Estimated by a model fitted to DFT

compound; symmetry; case; method; result
Si (elemental silicon); -; H_i–Cu_i; estimated HSE06; binding energy (positive if they attract) (Cu_i(+1) + H_i(+1) → Cu_i–H_i(+2)) -0.21 eV
HfO2 (hafnium(IV) oxide); Pca21, No. 29; Mn_i–Ti_Hf; ML-predicted HSE06; binding energy (positive if they attract) (Ti_Hf(0) + Mn_i(+4) → Ti_Hf–Mn_i(+4)) 0.66 eV
zinc-blende SiGe; -; N_Si–Cu_Ge, ordered alloy phase; estimated HSE06; binding energy (positive if they attract) (Cu_Ge(-1) + N_Si(+1) → Cu_Ge–N_Si(0)) 1.4 eV